ML-r2SCAN gives rhombohedral aluminum carbide (Al4C3) (R-3m) a direction-averaged coefficient of linear thermal expansion (CLTE) at 300 K of 5.6 ppm/K. ML-r²SCAN+rVV10 predicts that amorphous Al2O3-La2O3 (molar ratio 58:42) (remark: a learned potential made the glass) has a ΔE_form of -3.47 eV/atom. ML-r²SCAN+rVV10 gives orthorhombic Bi1 In1 O8 V2 (Ama2) (remark: without LO-TO splitting) a top zone-centre optical mode of 950 1/cm. ML-r2SCAN gives triclinic Mo1 O6 Rb1 Sb1 (P1) a predicted band gap of 2.81 eV. ML-r²SCAN with hybrid band edges, after melting in r²SCAN predicts that an amorphous Ho0.7Pb0.3O1.41N0.16/Ge gate stack (remark: this method failed a lab check; 4f levels left out) has a conduction-band offset ΔEc (barrier for electrons) of 1.64 eV. ML-r²SCAN+rVV10 gives triclinic C12H10BrFO (P-1) a shear modulus G of 5.1 GPa. ML-r2SCAN predicts that SrCu2As2 (P4/mmm) has a shear modulus G of 29.3 GPa. ML-r²SCAN with HSE06 band edges predicts that a ScPd2Ga/GaN (000-1) stack (remark: this method failed a lab check) has an n-type Schottky barrier of 0.55 eV.